Surrogate-model predictions

Within ML-predicted r2SCAN+rVV10, a P6_3/mmc LiNbO2(0001)/R-3m YOF(0001) junction is found to have a work of separation of 0.6 J/m². Within ML-predicted r2SCAN+rVV10, a F-43m AlAs(110)/P-3m1 MgO2H2(0001) junction is found to have a work of separation of 0.29 J/m². Within ML-predicted r2SCAN+rVV10, an I4/mcm TiSb2(112)/Cmc2_1 Mg2PN3(100) junction (remark: this method failed a lab check: work of separation) is found to have a work of separation of 1.35 J/m². an Im-3m Nb(110)/P2_1/c Ca3WO6(001) junction was studied in ML-predicted r2SCAN+rVV10 (remark: this method failed a lab check: work of separation), where its work of separation equals 2 J/m². the Y2SiO5(−111)/Pd(111) interface was studied in ML-predicted r2SCAN+rVV10 (remark: this method failed a lab check: a work of adhesion's change between two substrates), where its work of separation equals 1.2 J/m². Within ML-predicted r2SCAN+rVV10, a Pm-3m YB6(110)/Im-3m Na(110) junction is found to have a work of separation of 1.6 J/m². a Pmc2_1 AlInN2(010) [wurtzite (10-10)]/P4_2/ncm AuBr(001) junction was studied in ML-predicted r2SCAN+rVV10, where its work of separation equals 0.41 J/m². the Ti5Si3(10−10)/Pb(111) interface was studied in ML-predicted r2SCAN+rVV10 (remark: this method has passed no lab check, and failed one on pairs that react), where its work of separation equals 1.58 J/m². a P6_3/mmc Ti3SiC2(0001)/I-42d MgSiAs2(100) junction was studied in ML-predicted r2SCAN+rVV10 (remark: this method failed a lab check: work of separation), where its work of separation equals 3.52 J/m². Within ML-predicted r2SCAN+rVV10, a Pnma NiGe(011)/Fm-3m La(111) junction is found to have a work of separation of 3 J/m². Within ML-predicted r2SCAN+rVV10, a Pnma K2SO4(100)/I4_1/amd LuPO4(110) junction is found to have a work of separation of 0.62 J/m². I4/m Nb5Te4(100) on Fm-3m PtIn2(110) was studied in ML-predicted r2SCAN+rVV10, where its work of separation equals 0.61 J/m². La(001) on CaCO3(10−14) (calcite structure) was studied in ML-predicted r2SCAN+rVV10 (remark: this method failed a lab check: a work of adhesion's change between two substrates), where its work of separation equals 0.61 J/m². Within ML-predicted r2SCAN+rVV10, a P-3m1 SnSe2(0001)/P2_1/c HfO2(10-1) junction is found to have a work of separation of 0.41 J/m². a Pm-3n Nb3Pt(110)/Cmcm InBr(110) junction was studied in ML-predicted r2SCAN+rVV10 (remark: this method failed a lab check: work of separation), where its work of separation equals 2.15 J/m². a C2/m TaSb2(10-1)/Pnma Ca2Ge(100) junction was studied in ML-predicted r2SCAN+rVV10 (remark: this method failed a lab check: work of separation), where its work of separation equals 1.3 J/m². a P-6m2 LiPd(0001)/Fd-3m LaPt2(110) junction was studied in ML-predicted r2SCAN+rVV10, where its work of separation equals 2.65 J/m². Within ML-predicted r2SCAN+rVV10, a Fm-3m ErAs(100)/R-3m CdCN2(11-20) junction (remark: this method failed a lab check: work of separation) is found to have a work of separation of 0.9 J/m². Within ML-predicted r2SCAN+rVV10, a Fm-3m Li3Sb(110)/Pbam Bi2Al4O9(100) junction is found to have a work of separation of 0.95 J/m². Within ML-predicted r2SCAN+rVV10, P4/mmm MnIr(110) on R-3m Sr2NI(0001) (remark: this method failed a lab check: work of separation) is found to have a work of separation of 0.55 J/m². the CaZrO3(001)/Sn(100) interface was studied in ML-predicted r2SCAN+rVV10 (remark: this method failed a lab check: a work of adhesion's change between two substrates), where its work of separation equals 0.72 J/m². P21/m Ir4Si5(001) on Cmc21 ZrGeTe4(010) was studied in ML-predicted r2SCAN+rVV10 (remark: this method failed a lab check: work of separation), where its work of separation equals 0.62 J/m². the LaScO3(010)/Ce(001) interface was studied in ML-predicted r2SCAN+rVV10 (remark: this method failed a lab check: a work of adhesion's change between two substrates), where its work of separation equals 2.23 J/m². a Fm-3m Pb(100)/Fm-3m Ar(111) junction was studied in ML-predicted r2SCAN+rVV10 (remark: this method failed a lab check: work of separation), where its work of separation equals 0.15 J/m².